According to ML-r2SCAN+rVV10 with HSE06 band edges, P4/nmm Ta2Se(001) on Fm-3m MgO(100) (remark: this method failed a lab check) has a ΦBn of 4.3 eV.
According to ML-DFT (r2SCAN), the (10-14) surface of Sc3C2N in P-3m1 has an adsorption energy of H2O calculated with the r²SCAN functional of -1.1 eV.
According to ML-r2SCAN+rVV10 with HSE06 band edges, Br on the S site (Br_S) in Cd4TeOS2 in I-42m, #121 (optimal growth conditions for forming the defect) (remark: further charges may be stable) has a midgap formation energy of -0.7 eV.
At the ML-r2SCAN with HSE06 band edges level, Cl on the O site (Cl_O) in ordered Mg0.25Zn0.75O in Cm, #8 (remark: further charges may be stable) shows a charge-state transition level (+/0) referenced to the VBM of 3.0 eV.